Rough figures, taken from calculations and perturbed at random

At the approximate HSE06 level, Nb occupying one Hf site and one S atom in place of a host O atom side by side in monoclinic HfO2 (remark: a level of Nb_Hf–S_O may be missing) shows a thermodynamic +1/0 level above the valence band of 3.95 eV.